Machine-learning estimates, not calculations

With ML-estimated r2SCAN+rVV10, we obtain for Fm-3m silver (100) deposited on P21/c zirconia (111) (remark: this method failed a lab check: work of separation) an ideal work of separation (W_sep) of 0.71 J m-2. With ML-estimated r2SCAN+rVV10, we obtain for Fd-3m LaPt2 (100) deposited on Im-3m Ir3Ge7 (100) an ideal work of separation (W_sep) of 2.59 J m-2.